Machine-learning estimates, not calculations

At the ML-HSE level, Y on Si's site next to interstitial O in beta-Si3N4 [P63/m] (remark: shallow levels aren't counted) shows a (0/1-) charge transition level above the VBM of 1.04 eV. At the estimated HSE level, the N-Lu pair (N_{i}–Lu_{Hf}) in monoclinic HfO2 shows a binding energy E_b for Lu_{Hf}[1-] + N_{i}[1+] ⇌ (Lu_{Hf}–N_{i})[0] (positive means attraction) of 0.55 eV. At the surrogate HSE level, the Li-Al pair (Li_{i}–Al_{Sn}) in romarchite (SnO) shows a binding energy E_b for Al_{Sn}[1-] + Li_{i}[1+] ⇌ (Al_{Sn}–Li_{i})[0] (positive means attraction) of 0.42 eV. At the ML-predicted r²SCAN level, Y_{i} diffusion in diamond-cubic C (+1 charge state) shows a migration barrier of 2.92 eV. At the ML-predicted HSE level, La on Zr's site next to Mn on Zr's site in HfZrO4 [Pc] (an ordered alloy) shows a binding energy E_b for La_{Zr}[1-] + Mn_{Zr}[1+] ⇌ (La_{Zr}–Mn_{Zr})[0] (positive means attraction) of 0.43 eV. At the estimated HSE level, the O-F pair (O_{i}–F_{N}) in GaN shows a binding energy E_b for Fermi energy at mid-gap (positive means attraction) of 2.29 eV. According to ML-HSE, the Y-Hf pair (Y_{Al}–Hf_{Al}) in rhombohedral LaAlO3 has a binding energy E_b for Fermi energy at the valence band edge (positive means attraction) of -0.05 eV. According to ML-estimated HSE, the Si-C pair (Si_{Al}–C_{Al}) in θ-Al2O3 [C2/m] (remark: shallow levels aren't counted) has a (0/1-) charge transition level above the VBM of 5.55 eV. At the ML-estimated HSE level, the Cl-Cl pair (Cl_{i}–Cl_{O}) in wurtzite BeO [P6_3mc] shows a binding energy E_b for Cl_{O}[1-] + Cl_{i}[1-] ⇌ (Cl_{O}–Cl_{i})[2-] (positive means attraction) of 2.12 eV. At the surrogate HSE level, the Hf-Fe pair (Hf_{Ge}–Fe_{Ge}) in α-quartz GeO2 [P3_121] shows a binding energy E_b for Fe_{Ge}[0] + Hf_{Ge}[0] ⇌ (Fe_{Ge}–Hf_{Ge})[0] (positive means attraction) of 0.3 eV. According to estimated r²SCAN, the Ba–vacancy pair moving on the C sublattice in 4H-SiC (+2 charge state) has a migration barrier of 5.17 eV. According to ML-predicted HSE, Ta on Si's site next to interstitial Cl in Si2N2O [Cmc21] has a binding energy E_b for Ta_{Si}[1+] + Cl_{i}[1-] ⇌ (Ta_{Si}–Cl_{i})[0] (positive means attraction) of 1.98 eV.